Surrogate-model predictions

Crystal & Space group & Case & Theory & Result \\
\hline
wurtzite GaN & P63mc & Mo on the Ga sublattice paired with Ba occupying one Ga site at nearest-neighbour distance & ML-estimated HSE06 & binding energy, neutral complex from neutral partners 2.24 eV \\
diamond & - & Sn replacing a C atom beside I at a C site & ML-predicted HSE06 & energy gain upon I_C(0) + Sn_C(0) → I_C–Sn_C(0) -0.03 eV \\